Machine-learning estimates, not calculations

{"formula": "R-3m MoB2(01-12) on P63/mmc AlTi4N3(0001)", "xc": "surrogate r2SCAN+rVV10", "work of separation [J m⁻²]": 4.4}
{"formula": "P-6m2 WN(0001) on I4/mmm Pa(110)", "xc": "surrogate r2SCAN+rVV10", "work of separation [J m⁻²]": 5.8}
{"formula": "hexagonal TiSe(10-10) grown on tetragonal YSi2(103)", "xc": "surrogate r2SCAN+rVV10", "work of separation [J m⁻²]": 1.2}
{"formula": "B-terminated MoB2(0001) (rhombohedral MoB2 type)–Ga(010) interface", "xc": "surrogate r2SCAN+rVV10", "remark": "this method has passed no lab check, and failed one on pairs that react", "work of separation [J m⁻²]": 2.3}
{"formula": "tetragonal CdZnTe2(112) [zincblende (110)] grown on cubic RbI(110)", "xc": "surrogate r2SCAN+rVV10", "work of separation [J m⁻²]": 0.2}
{"formula": "hexagonal AlN(10-10) grown on orthorhombic KAuO2(011)", "xc": "surrogate r2SCAN+rVV10", "work of separation [J m⁻²]": 1.5}
{"formula": "cubic Ag(111) grown on cubic Sr3SnO(100)", "xc": "surrogate r2SCAN+rVV10", "work of separation [J m⁻²]": 1.5}
{"formula": "tetragonal Mo2B(001) grown on tetragonal Hf5Te4(110)", "xc": "surrogate r2SCAN+rVV10", "work of separation [J m⁻²]": 2.3}
{"formula": "hexagonal AuSn(10-10) grown on cubic TbTe(100)", "xc": "surrogate r2SCAN+rVV10", "work of separation [J m⁻²]": 1.1}
{"formula": "orthorhombic CuSe2(101) grown on hexagonal WN(10-10)", "xc": "surrogate r2SCAN+rVV10", "work of separation [J m⁻²]": 0.6}
{"formula": "tetragonal MnIr(110) grown on cubic GaAs(110)", "xc": "surrogate r2SCAN+rVV10", "remark": "this method failed a lab check: work of separation", "work of separation [J m⁻²]": 2.6}
{"formula": "cubic YZn(100) grown on cubic Nb3Au(100)", "xc": "surrogate r2SCAN+rVV10", "work of separation [J m⁻²]": 3.5}